Approximate values: calculated results with some random noise added.

For the conduction band discontinuity ΔE_c (positive if higher in In0.25Al0.75As) for CdSSe (Se fraction 0.0625)/InAlAs (In fraction 0.25), strained to MgS0.8125Te0.1875 (110) (remark: this method failed a lab check: barrier for electrons), the approximate HSE06+SOC value is 1.0 eV.
For reference, the approximate r²SCAN+rVV10 with HSE06 band edges conduction band discontinuity ΔE_c (positive if higher in InN) for a hexagonal InN(11-20)/cubic BP(111)B heterostructure is -2.25 eV.
For reference, the approximate r²SCAN metastable transition level ε(3+/2+) measured from the VBM for the (N_O + Y_Ti) complex in anatase TiO2 (I41/amd) is 1.52 eV.
Estimated transition level ε(1+/1-) measured from the VBM for the (F_O + Mg_Zr) complex in m-ZrO2 (remark: the host may rearrange around F_O–Mg_Zr(+1)) (approximate HSE): about 1.3 eV.
The entry for SnS on ZrS2 (remark: unreliable, as it has next to no gap) records the approximate r²SCAN+rVV10 with HSE06 band edges conduction band discontinuity ΔE_c (positive if higher in SnS) as about 1.89 eV.
[approximate HSE] The transition level ε(0/2-) measured down from the CBM for the (C_N + O_N) complex in w-AlN is -0.42 eV.
As for Ca on Hf's site next to Zr on Hf's site in monoclinic HfO2 (P21/c), the metastable transition level ε(1-/2-) measured down from the CBM with approximate HSE comes out at 4.34 eV.
For the binding energy of the complex for Fermi level in the middle of the gap (positive if bound) for Mg on Sc's site next to a vacancy of O in cubic Sc2O3 (Ia-3), the approximate HSE value is 0.63 eV.
Within approximate HSE, the binding energy of the complex for Fermi level at the conduction band minimum (positive if bound) for the (Ga_Hf + Y_Hf) complex in monoclinic ordered Hf0.5Zr0.5O2 (Pc, an ordered alloy) (remark: some electrons of Ga_Hf–Y_Hf(-4) may be the host's own; the host may rearrange around Ga_Hf–Y_Hf(-4); some electrons of Ga_Hf(-3) may be the host's own; the host may rearrange around Ga_Hf(-3)) comes to -0.27 eV.
For the interface separation energy of C2/m CuAl(001) on Cmcm BaPd(010), approximate r²SCAN+rVV10 yields 1.74 J m⁻².
System: the P dopant occupying the Ge position surrounded by 4 Ti and 2 Si within amorphous Ti0.33(Si,Ge)0.67 in contact with Si0.5Ge0.5 (site 3 of sample 3); functional: approximate HSE06 (Ansatz, unrelaxed); segregation energy ΔE_seg vs. bulk: about -1.01 eV.
Within approximate r²SCAN, the minimum computed energy of the pair at 2.95 Å relative to the pair at its shortest separation (total charge +2) for the (Ge_C + S_C) complex in cubic C (Fd-3m) comes to about -1.0 eV.
Approximate r²SCAN | an interstitial O atom at the Si0.5Ge0.5-on-Ge(001) interface (0.78×10¹⁴ per cm²) (remark: the alloy is an ordered stand-in) | segregation energy from bulk Ge | -1.84 eV
For a system consisting of a bilayer with SnO on top of Mg(OH)2, the approximate r²SCAN+rVV10 with HSE06 band edges conduction band discontinuity ΔE_c (positive if higher in SnO) is -1.5 eV.
Q: What is the approximate r²SCAN metastable transition level ε(1+/0) measured from the VBM for the (Si_Zr + Ta_Zr) complex in monoclinic ZrO2? A: 3.40 eV.
Going by approximate r²SCAN, the grain-boundary segregation free energy ΔG_seg for H in Cu at 850 K should be -0.17 eV.
The predicted interface separation energy for Ibam SiSe2(010) on R3m BaTiO3(11-20), using approximate r²SCAN+rVV10, is 0.08 J m⁻².
Estimated valence band discontinuity ΔE_v (positive if higher in GaN) for amorphous Y0.6Zn0.4O1.3 on GaN (remark: a learned potential made the glass) (approximate r²SCAN with hybrid band edges): 1.5 eV.
